Estimates for ideal, clean interfaces

## film of body-centered cubic W(110) on tetragonal TlInSe2(100)
estimated r²SCAN+rVV10 results
remark: this method failed a lab check: work of separation
interface separation energy: 1.9 J m-2

## P-6m2 TaN(10-11) on P63/mmc AuSn(0001)
estimated r²SCAN+rVV10 results
interface separation energy: 3.2 J m-2

## W(110) on TaSi2(0001) (C40 structure)
estimated r²SCAN+rVV10 results
remark: this method has passed no lab check, and failed one on pairs that react
work of interfacial separation per unit area: 5.1 J m-2

## film of Cu3Au-type VIr3(110) on cubic KCl(110)
estimated r²SCAN+rVV10 results
remark: this method failed a lab check: work of separation
interface separation energy: 0.7 J m-2

## film of trigonal SiTe2(01-11) on cubic HfB12(100)
estimated r²SCAN+rVV10 results
interface separation energy: 1.5 J m-2

## film of cubic spinel ZnAl2S4(110) on tetragonal PtS(101)
estimated r²SCAN+rVV10 results
interface separation energy: 1.1 J m-2

## film of Cu3Au-type VIr3(110) on fcc Cu(111)
estimated r²SCAN+rVV10 results
interface separation energy: 4 J m-2

## Pmmn RuB2(001) on P2/c YTaO4(010)
estimated r²SCAN+rVV10 results
remark: this method failed a lab check: work of separation
interface separation energy: 1.2 J m-2

## Pm-3m MgAu(110) on Pnma NiSi(001)
estimated r²SCAN+rVV10 results
interface separation energy: 2.1 J m-2

## film of monoclinic NbTe2(20-1) on cubic Laves phase LuIr2(100)
estimated r²SCAN+rVV10 results
interface separation energy: 1.7 J m-2

## Pm-3m MgPd(111) on P63mc Ru7B3(0001)
estimated r²SCAN+rVV10 results
interface separation energy: 3.5 J m-2

## film of orthorhombic Si2N2O(010) on rhombohedral KLaTe2(01-12)
estimated r²SCAN+rVV10 results
interface separation energy: 1.5 J m-2

## film of cubic SrTl(110) on tetragonal CuAlS2(101)
estimated r²SCAN+rVV10 results
remark: this method failed a lab check: work of separation
interface separation energy: 1.2 J m-2

## film of cubic AuZn(110) on tetragonal NbP(103)
estimated r²SCAN+rVV10 results
interface separation energy: 2 J m-2

## P63/mmc Ti3SiC2(0001) on Pm-3m LuMg(100)
estimated r²SCAN+rVV10 results
interface separation energy: 3.7 J m-2

## Cmcm YGe(111) on Fm-3m Li2S(111)
estimated r²SCAN+rVV10 results
remark: this method failed a lab check: work of separation
interface separation energy: 0.6 J m-2

## film of cubic LaPd3(111) on cubic NbO(100)
estimated r²SCAN+rVV10 results
interface separation energy: 2.9 J m-2

## film of orthorhombic BaZnF4(010) on rhombohedral RbSmS2(10-14)
estimated r²SCAN+rVV10 results
interface separation energy: 0.6 J m-2

## film of delafossite PtCoO2(0001) on orthorhombic SrCaGe(001)
estimated r²SCAN+rVV10 results
remark: this method failed a lab check: work of separation
interface separation energy: 3.7 J m-2

## Fd-3m NdPt2(110) on Fd-3m LaPt2(110)
estimated r²SCAN+rVV10 results
interface separation energy: 3.5 J m-2

## film of orthorhombic SrSn(010) on cubic Fe(110)
estimated r²SCAN+rVV10 results
interface separation energy: 1.7 J m-2

## CuZn(110) on Mo-terminated Mo2B(001) (CuAl2 type)
estimated r²SCAN+rVV10 results
remark: this method has passed no lab check, and failed one on pairs that react
work of interfacial separation per unit area: 3.7 J m-2

## film of cubic MgAg(110) on cubic NbO(110)
estimated r²SCAN+rVV10 results
interface separation energy: 1.6 J m-2

## Fd-3m Ti2C(100) on Pnnm RuAs2(101)
estimated r²SCAN+rVV10 results
remark: this method failed a lab check: work of separation
interface separation energy: 3.5 J m-2

## Sr(001) on Li2O(110) (antifluorite structure)
estimated r²SCAN+rVV10 results
remark: this method failed a lab check: a work of adhesion's change between two substrates
work of interfacial separation per unit area: 0.7 J m-2

## film of face-centered cubic Pb(110) on cubic LaNi2(100)
estimated r²SCAN+rVV10 results
interface separation energy: 2.1 J m-2

## film of tetragonal MoO2(001) on α-Co2Si(001)
estimated r²SCAN+rVV10 results
interface separation energy: 2.4 J m-2

## film of tetragonal AlGaAs2(100) [zincblende (110)] on rock-salt NiO(100)
estimated r²SCAN+rVV10 results
interface separation energy: 0.9 J m-2

## film of cubic ZrRu(100) on cubic ScAl3(100)
estimated r²SCAN+rVV10 results
interface separation energy: 4.8 J m-2

## P63/mmc Cr2AlC(0001) on Pm-3m LaCd(111)
estimated r²SCAN+rVV10 results
interface separation energy: 3 J m-2

## film of face-centered cubic Pd(111) on orthorhombic Cu2GeTe3(101)
estimated r²SCAN+rVV10 results
interface separation energy: 2.3 J m-2

## film of hexagonal VB2(10-11) on rhombohedral Al2O3(0001)
estimated r²SCAN+rVV10 results
remark: this method failed a lab check: work of separation
interface separation energy: 1 J m-2